A fitted model's guesses for materials that may not exist

Calculations on a cubic CdSe (100)/trigonal MgAl2C2 (0001) stack with ML-r²SCAN+rVV10 (remark: this method failed a lab check) yield a work of separation of 0.72 J/m². Calculations on a tetragonal VNi3 (001)/trigonal MgO2H2 (0001) stack with ML-r²SCAN+rVV10 (remark: this method failed a lab check) yield a work of separation of 0.74 J/m². Calculations on a tetragonal FeNi (101)/hexagonal MoS2 (0001) stack with ML-r²SCAN+rVV10 (remark: this method failed a lab check) yield a work of separation of 1.29 J/m². With ML-r²SCAN+rVV10, we obtain for a cubic ScAl3 (111)/cubic MgSc2S4 (100) stack, fit 2 (remark: this method failed a lab check) a work of separation of 1.03 J/m². Calculations on P4/nmm PrSF(001) on I4/mmm K2HgO2(001) with ML-r²SCAN+rVV10 (remark: this method failed a lab check) yield a work of separation of 0.22 J/m². Calculations on an orthorhombic TlF (100)/cubic AlP (110) stack with ML-r²SCAN+rVV10 (remark: this method failed a lab check) yield a work of separation of 0.26 J/m². With ML-r²SCAN+rVV10, we obtain for an orthorhombic BaAg2 (112)/cubic BeS (110) stack (remark: this method failed a lab check) a work of separation of 0.70 J/m². With ML-r²SCAN+rVV10, we obtain for a cubic RbCl (110)/tetragonal CuGaS2 (101) stack (remark: this method failed a lab check) a work of separation of 0.42 J/m². With ML-r²SCAN+rVV10, we obtain for a monoclinic CuAl (11-2)/hexagonal Zr5Ge3 (10-10) stack (remark: this method failed a lab check) a work of separation of 3.43 J/m². Calculations on a tetragonal Ag2BaGeS4 (100)/TiO2 (110) (P42/mnm) stack with ML-r²SCAN+rVV10 (remark: this method failed a lab check) yield a work of separation of 0.59 J/m². Calculations on Im-3m Na(100) on P63/mcm Sc5Si3(10-10) with ML-r²SCAN+rVV10 (remark: this method failed a lab check) yield a work of separation of 1.03 J/m². With ML-r²SCAN+rVV10, we obtain for P-3m1 Ta2C(0001) on F-43m SiGe(110) (remark: this method failed a lab check) a work of separation of 3.95 J/m². With ML-r²SCAN+rVV10, we obtain for a cubic TmIn3 (100)/tetragonal TiAl3 (001) stack (remark: this method failed a lab check) a work of separation of 2.56 J/m². With ML-r²SCAN+rVV10, we obtain for a cubic TiRu (110)/orthorhombic BaSi2O5 (100) stack (remark: this method failed a lab check) a work of separation of 0.54 J/m². Calculations on Fm-3m LiF(100) on F-43m InP(111)A, fit 3 with ML-r²SCAN+rVV10 (remark: this method failed a lab check) yield a work of separation of 0.35 J/m². Calculations on a trigonal Ti6O (0001)/rhombohedral Ti5Al2C3 (0001) stack, fit 2 with ML-r²SCAN+rVV10 (remark: this method failed a lab check) yield a work of separation of 4.58 J/m². Calculations on a trigonal BaMg2Sb2 (0001)/monoclinic Al2O3 (100) stack with ML-r²SCAN+rVV10 (remark: this method failed a lab check) yield a work of separation of 0.54 J/m². With ML-r²SCAN+rVV10, we obtain for P63/mmc Ta4AlC3(0001) on Fm-3m SrO(100) (remark: this method failed a lab check) a work of separation of 1.07 J/m². Calculations on a trigonal Ag2BaS2 (0001)/orthorhombic Cu2MgSiS4 (010) stack with ML-r²SCAN+rVV10 (remark: this method failed a lab check) yield a work of separation of 0.62 J/m². With ML-r²SCAN+rVV10, we obtain for a TiSi2 (010) (Fddd)/orthorhombic ZnO2H2 (101) stack (remark: this method failed a lab check) a work of separation of 1.42 J/m². Calculations on an orthorhombic FeSe2 (010)/orthorhombic ZrO2 (210) stack with ML-r²SCAN+rVV10 (remark: this method failed a lab check) yield a work of separation of 0.88 J/m². With ML-r²SCAN+rVV10, we obtain for C2/m Ni3Sn4(001) on Im-3m W(100) (remark: this method failed a lab check) a work of separation of 3.95 J/m². Calculations on a cubic ZrN (100)/monoclinic Nb2O5 (100) stack with ML-r²SCAN+rVV10 (remark: this method failed a lab check) yield a work of separation of 2.06 J/m². With ML-r²SCAN+rVV10, we obtain for a tetragonal AlInP2 (100) [zincblende (110)]/orthorhombic SrN6 (011) stack (remark: this method failed a lab check) a work of separation of 0.81 J/m². Calculations on Fm-3m Pt(100) on P-4m2 GaScAs2(001) [zincblende (100)] with ML-r²SCAN+rVV10 (remark: this method failed a lab check) yield a work of separation of 3.36 J/m². With ML-r²SCAN+rVV10, we obtain for a cubic LiBr (100)/tetragonal BaCu2O2 (001) stack (remark: this method failed a lab check) a work of separation of 0.74 J/m². With ML-r²SCAN+rVV10, we obtain for R-3m PtCoO2(0001) on F-43m ZnTe(100) (remark: this method failed a lab check) a work of separation of 2.91 J/m². Calculations on a rhombohedral NaYS2 (10-14)/cubic K2Te (110) stack, fit 2 with ML-r²SCAN+rVV10 (remark: this method failed a lab check) yield a work of separation of 0.38 J/m². Calculations on Fm-3m Ir(110) on P4/mmm TaRu(101) with ML-r²SCAN+rVV10 (remark: this method failed a lab check) yield a work of separation of 5.74 J/m². Calculations on a rhombohedral Ni3Se2 (10-11)/tetragonal Mo3B2 (100) stack with ML-r²SCAN+rVV10 (remark: this method failed a lab check) yield a work of separation of 3.14 J/m². Calculations on P63/mmc NbSe2(0001) on R-3c InF3(01-12), fit 2 with ML-r²SCAN+rVV10 (remark: this method failed a lab check) yield a work of separation of 0.24 J/m². With ML-r²SCAN+rVV10, we obtain for R-3m Bi(01-12) on Ia-3 In2O3(100) (remark: this method failed a lab check) a work of separation of 1.19 J/m².